These calculated values have been blurred a little, so none is exact.

Approximate DFT-r2SCAN puts the impurity segregation energy (interface minus bulk Si0.25Ge0.75) for interstitial oxygen at the interface of germanium grown on (001)-oriented Si0.25Ge0.75 (0.79·10¹⁴ at./cm²) (remark: the alloy is an ordered stand-in) at about -0.02 eV.
Method: approximate DFT-HSE06; property: complex binding energy (energy released on pairing) for n-type limit, EF = Ec; structure: Mn on Ga's site next to interstitial Ga in wurtzite GaN (P63mc) (remark: Mn_Ga–Ga_i(+1) has rearranged away from the named sites); value: about 1.81 eV.
What does approximate DFT-r2SCAN give for the maximum saddle-point energy of jumps in which the solute moves of vacancy-mediated Ru diffusion on the Ti sublattice in TiN (remark: The lowest form has the vacancy as far from the guest as the definition allows, so they may repel, and be kept together only by the definition)? about 3.38 eV.
Estimated complex binding energy (energy released on pairing) for neutral defects for interstitial O adjacent to interstitial O in Ge (approximate DFT-HSE06): 0.4 eV.
We report the approximate r2SCAN+rVV10 unrelaxed work of adhesion for single-layer WSe2 on a ZrN(100) electrode as 1.8 J/m2.
Note on Si in place of Ga or In at the interface of In0.5Ga0.5P on GaAs(001) (1.56×10¹⁴ per cm²): energy change on moving the impurity from the main interface site to the In site in the first atomic layer of In0.5Ga0.5P with approximate DFT-r2SCAN is about 0.0 eV.
As for a Hg0.0625Mg0.9375Te/CdTe heterostructure, (001) orientation, at the in-plane lattice constant of CdTe, the CBO (second layer relative to the first layer) with approximate HSE06 + SOC comes out at about -0.87 eV.
The approximate DFT-r2SCAN functional places the metastable transition level ε(+1/0) measured from the VBM for Ca on Ga's site next to a vacancy of Ga in β-Ga2O3 (C2/m) (remark: Ca_Ga–v_Ga(0) can rearrange into a lower defect; Ca_Ga–v_Ga can rearrange into a lower defect) at about -1.1 eV.
